Estimated by a model fitted to DFT

{"compound": "monoclinic ZrO2", "system": "complex of lutetium at a zirconium site and a V_Zr vacancy", "method": "ML-estimated HSE06", "remark": "shallow levels aren't counted", "distance of the -1/-3 level below the conduction band [eV]": 3.05}
{"compound": "silicon", "system": "N on Si's site next to interstitial Si", "method": "ML-estimated HSE06", "remark": "shallow levels aren't counted", "+1/-1 transition level relative to the CBM (downward) [eV]": 0.48}
{"compound": "monoclinic HfO2", "space_group": "P21/c", "system": "Hf_i-N_i pair", "method": "ML-HSE06", "remark": "shallow levels aren't counted", "distance of the +1/0 level below the conduction band [eV]": 1.7}